# Values estimated by a neural network for real and hypothetical materials (not simulated directly)

According to ML-r2SCAN, quasi-harmonic to first order, Ir3Ni2 in P4/mmm has a mean linear thermal expansion at 300 K by r2SCAN of 8 10⁻⁶/K.
At the ML-r²SCAN level, the tungsten cobalt arsenide WCoAs$_{2}$ in #194 shows a resistivity at 300 K of 39 μΩ cm.
At the ML-r²SCAN level, the (100) surface plane of CoNiZn intermetallic in #62 shows a surface energy of 1.8 J/m2.
At the ML-r2SCAN+rVV10 level, the (100) surface plane of manganese sulfide (MnS) in #140 (from the bulk band edges) shows an ionization potential of 5.8 eV.
At the ML-r²SCAN level, In in the Au matrix (T = 800 K) shows a free energy of segregation to grain boundaries of -0.2 eV.
According to ML-r2SCAN+rVV10, the 1L ZrS$_{2}$/NiAl (110) interface has a unrelaxed work of separation of 0.9 J/m².
At the ML-r²SCAN level, Cr3CoGe10P4C9 in C2/m shows a shear modulus of 99 GPa.
According to ML-HSE, the (121) surface plane of ZnPt$_{7}$Se$_{8}$O$_{32}$ in #25 (from the bulk band edges) has an ionization potential of 7.8 eV.
At the ML-r²SCAN level, the (021) surface plane of thallium magnesium calcium telluride Tl$_{2}$Mg$_{11}$Ca$_{4}$Te$_{16}$ in #8 shows a surface energy of 0.3 J/m2.
According to ML-r2SCAN+rVV10, the (20-1) surface of La2ThI5Cl4 in P21/m has a surface energy of 0.2 J/m2.
According to ML-r²SCAN, the (110) surface plane of potassium vanadium telluride KVTe$_{4}$ in #125 has a surface energy of 0.2 J/m2.
At the ML-r²SCAN level, Pd$_{3}$Zn$_{4}$ intermetallic in #12 shows a mean linear thermal expansion at 300 K of 16 ppm/K.